CdZn2Al2P2S3 (#166), neutral vacant S site (Va(S)), under sulfur-rich conditions; ML-r²SCAN+rVV10; defect formation energy 3.32 eV
phosphorus pentoxide (#15), neutral vacant P site (Va(P)), under phosphorus-rich conditions; ML-r²SCAN; defect formation energy 12.08 eV
V4BaO8 (#166), neutral vacant O site (Va(O)), under oxygen-rich conditions; ML-r²SCAN+U; defect formation energy 4.78 eV
EuPr4N5 (#166), neutral vacant N site (Va(N)), under nitrogen-rich conditions; ML-r²SCAN; defect formation energy 1.06 eV
LaS2H (#11), neutral vacant H site (Va(H)), under hydrogen-rich conditions; ML-r²SCAN; defect formation energy 1.39 eV
Pt8Pd (#139), neutral vacant Pd site (Va(Pd)), under palladium-rich conditions; ML-r²SCAN; defect formation energy 0.87 eV
Zr4MgLiN6 (#47), neutral vacant N site (Va(N)), under nitrogen-rich conditions; ML-r²SCAN; defect formation energy 3.65 eV
YNpPa2V3CoC8 (P4mm), neutral C vacancy, C-rich; ML-r²SCAN; defect formation energy 0.56 eV
CuHgO5S (#15), neutral vacant Hg site (Va(Hg)), under mercury-rich conditions; ML-r²SCAN; defect formation energy 3.06 eV
SnHgMgS4 (#74), neutral vacant S site (Va(S)), under sulfur-rich conditions; ML-r²SCAN+rVV10; defect formation energy 1.48 eV
Mo2SrO4 (#11), neutral vacant O site (Va(O)), under oxygen-rich conditions; ML-r²SCAN; defect formation energy 5.15 eV
Pb13Cu2Ru11Sc13 (#1), neutral vacant Sc site (Va(Sc)), under scandium-rich conditions; ML-r²SCAN; defect formation energy 1.61 eV